According to ML-r²SCAN+rVV10 with HSE06 band edges, a KNiF3(100)/NaBr(100) junction has a ΔE_v (KNiF3 relative to NaBr) of -1.44 eV. At the ML-r2SCAN level, a (100)-oriented surface of triclinic Sr(O2)2 (strontium superoxide) (space group P-1) shows a VBM depth below vacuum of 5.03 eV. According to ML-r²SCAN+rVV10 with HSE06 band edges, I4/mmm WSi2(101) on Fm-3m ZrO2(111) (remark: this method failed a lab check) has a φ_Bn of 1.13 eV. According to ML-r²SCAN+rVV10 with HSE06 band edges, ZnSiAs2(100) contacted by LaS(100) (remark: this method failed a lab check) has a φ_Bn of 1.07 eV. According to ML-r2SCAN, the a-SiO2/a-HfO2 interface with U–Th oxide interlayer (cation ratio 75:25) (remark: a learned potential made the glass; this method failed a lab check; the HfO2 is largely crystalline) has a ΔV_th of -0.243 V. According to ML-r2SCAN, a (131)-oriented surface of orthorhombic RbLiNpSe3 (space group Cmcm) has a surface formation energy of 0.40 J/m2. According to ML-r2SCAN, the (01-18) surface of YZn6CuPdRh3 (space group R-3m) has a workfunction of 4.20 eV. At the ML-r²SCAN on a learned potential's paths level, interstitial scandium (Sc(i)) diffusion in orthorhombic Sc3MgGa (space group Cmcm) (path: the easiest) shows a migration energy of 0.29 eV. At the ML-r²SCAN+rVV10 level, triclinic Sr6As8S24Br3F (space group P-1) shows a rigidity modulus of 9.9 GPa. According to ML-r2SCAN, a dilute Ta solute in bcc molybdenum has a solution energy relative to the elemental solute of -0.67 eV. At the ML model of a dielectric-dependent hybrid + spin-orbit coupling level, the Ba0.5Sr0.5ZrO3/K0.5Ag0.5TaO3 heterojunction on a (001) Ca0.5Pb0.5Zr0.75Ti0.25O3 substrate (remark: this method failed a lab check) shows a ΔE_v (Ba0.5Sr0.5ZrO3 relative to K0.5Ag0.5TaO3) of -0.57 eV. At the ML-r²SCAN with HSE06 band edges level, tungsten substituting for tantalum (W(Ta)) in triclinic ZnTaO3F (space group P-1) (defect formation energy minimized over growth conditions) (remark: further charges may be stable) shows a formation energy (E_F = E_g/2) of -0.07 eV.